Machine-learning estimates, not calculations

W, V_W-mediated Mn_W diffusion | ML-predicted r2SCAN | migration barrier 1.97 eV
GaN, molybdenum diffusing interstitially, q = +4 | estimated r2SCAN | migration barrier 1.77 eV
tetragonal OSn, tungsten diffusing interstitially, q = +6 | ML-estimated r2SCAN | migration barrier 1.51 eV
rutile O2Ti, manganese diffusing interstitially, q = +1 | ML-r2SCAN | migration barrier 1.14 eV